formula, symmetry, functional, remark, result
Ga16In6Lu6Ge, "R3m, rhombohedral", ML-DFT (r2SCAN), -, shear modulus 35.7 GPa
Pt3Bi4Cu2Ca10Ba2Se2, "I4/mmm, tetragonal", ML-r2SCAN+rVV10, -, plasma frequency 1.73 eV
Zn4Sc5C2O6, "Pmc21, orthorhombic", ML-DFT-PBEsol, -, energy of formation -2.13 eV/atom
gallium antimonide/AlAs0.4375Sb0.5625 heterostructure on InP0.75Sb0.25(001), -, ML-HSE06 with spin–orbit coupling, this method failed a lab check, electron barrier from the first layer into the second 0.07 eV